# Learned estimates of DFT results for real and hypothetical materials (not simulated directly)

crystal; symmetry; system; method; ionisation energy [eV]
(010)-oriented TiCa2O4 surface; Pbam; -; ML-r2SCAN; 4.86
(110)-oriented Cu2GeO4 surface; I-42d; -; ML-r2SCAN+rVV10; 6.88
TiO2; Pbca; (010) surface; ML-r2SCAN; 8.04
(101)-oriented AlO4N surface; Pnma; -; ML-r2SCAN; 8.00